Values estimated by a neural network for possibly hypothetical materials (not first-principles results).

* CrSb3P6O24 [R3]: ML-r²SCAN+U density of states effective mass of holes 17 m₀
* Np3CaK4O12 [Im-3m]: ML-r2SCAN density of states effective mass of holes 39 m₀
* SrCs3Ge2Br9 [P-3m1]: ML-r²SCAN+rVV10 density of states effective mass of holes 0.8 m₀
* Ba3S2Se [Immm]: ML-r²SCAN+rVV10 density of states effective mass of holes 1.9 m₀
* C2H8AsO5P [P21/c]: ML-r²SCAN+rVV10 density of states effective mass of holes 10 m₀
* Bi6Te5P6S5 [R3]: ML-r²SCAN+rVV10 density of states effective mass of holes 1.2 m₀
* VSiO4F [P-1]: ML-r²SCAN+U density of states effective mass of holes 6 m₀
* Tl2YSmN4O16 [P-1]: ML-r2SCAN density of states effective mass of holes 9 m₀